# Properties predicted by machine learning for possibly hypothetical materials (not first-principles results)

ML-hybrid DFT (HSE06) run on ScNbO4 in P2/c, No. 13, point defect F(O) (remark: further charges may be stable) finished: (+/0) level relative to the valence band maximum = 4.2 eV